Surrogate-model predictions

We ran ML-r2SCAN on the -3 state of N interstitial in 4H-SiC and found that its diffusion barrier is 2.59 eV.